Output of a DFT surrogate for materials that may not exist

We ran ML-GW (G₀W₀@r2SCAN) on CInTe$_2$ (space group R3m, No. 160) and found that its estimated bandgap energy is 0.76 eV.